This document contains no calculations or measurements, only machine-learned estimates of what each named method would give. Some random noise has been added.

The ML-predicted r2SCAN result for the bulk-to-interface segregation energy of the LaSi2/SiGe(110) interface with interstitial W (remark: an idealized interface) is -1.9 eV.
Method: ML-predicted HSE06; property: neutral-state binding energy; structure: the 1NN complex of the Co_i defect with one Na atom in place of a host Si atom in SiGe (F-43m); value: 2.4 eV.
Density functional theory with ML-predicted HSE06 puts the defect-pair binding energy (all species neutral, positive for attraction) for Sc2O3 (Ia-3) containing an interstitial Zr atom and one Mn atom in an interstitial position as nearest neighbours at 0.4 eV.
ML-predicted r2SCAN predicts the best-site segregation energy for the amorphous ScTaO4/SiGe(001) interface with one Bi atom in place of a host Si atom (remark: an idealized interface; a learned potential made the glass) to be -1.6 eV.
If you need the work of separation (relaxed separated slabs minus the joined interface, per unit area, with the impurity on its preferred side) for an interface holding an amount of H equivalent to 1/4 ML between Co(0001) and CaF2(111) (fluorite structure) (remark: not checked against measurements), ML-predicted r2SCAN gives 0.5 J/m².
If you need the segregation energy (dopant energy at the best interface site minus that inside the semiconductor) for the Al_i defect at the interface between Pt2Si and SiGe(001) (remark: an idealized interface), ML-predicted r2SCAN gives -2.31 eV.
Evaluating the energy of segregation (dopant at the optimal interface site minus dopant in the semiconductor) for the NiSi2/SiGe(001) interface with N on the Si sublattice (remark: an idealized interface) with ML-predicted r2SCAN gives -1.67 eV.
The entry for B on a host lattice site at the boundary between Si(111) and a film of Os (remark: an idealized interface) records the ML-predicted r2SCAN interfacial segregation energy as -0.5 eV.
The pair dissociation energy (energy needed to split the neutral pair into isolated neutral defects) that ML-predicted HSE06 assigns to one Au atom in place of a host Ca atom and one P atom in place of a host Ca atom in adjacent positions in the CaF2 lattice is about 6.4 eV.
With exchange and correlation described by ML-predicted r2SCAN, the relaxed separation work (lower of the values for leaving the impurity on the film or on the substrate) for the Cr(110)/Ta2O5(111) (B-type pentoxide structure) junction incorporating H at 13.0 atoms per nm² (remark: not checked against measurements) is 0.3 J/m2.
